Surrogate-model predictions

surrogate HSE run on HfO2 in Pca2_1, No. 29, Cu–Ni defect pair (Cu_{Hf}–Ni_{i}) finished: pair binding energy (energy released on pairing) for Fermi level in the middle of the gap = 1.86 eV
ML-estimated HSE run on 3C-SiC in F-43m, B on Si's site next to Hf on C's site finished: pair binding energy (energy released on pairing) for (B_{Si}–Hf_{C})[0] formed from B_{Si}[−1] + Hf_{C}[+1] = 2.3 eV
ML-r²SCAN run on Al2O3 in C2/m, No. 12, Sn_{i} migration, θ-phase, +2 charge state finished: migration barrier = 1.2 eV
surrogate HSE run on ordered Hf0.5Zr0.5O2 in Pc, No. 7, Mg–Ta defect pair (Mg_{Hf}–Ta_{Zr}), chemically ordered alloy (remark: shallow levels aren't counted) finished: trap level E_t − E_v (−3/−5) = 5.48 eV